Estimates for ideal, clean interfaces

Crystal & Method & Remark & Separation work [J m-2] \\
\hline
P-6m2 WC(10-10) grown on P4/nmm LaOF(101) & ML-predicted r2SCAN+rVV10 & this method failed a lab check: work of separation & 1.21 \\
F-43m InP(111)A grown on F-43m AlAs(111)A & ML-predicted r2SCAN+rVV10 & - & 1.63 \\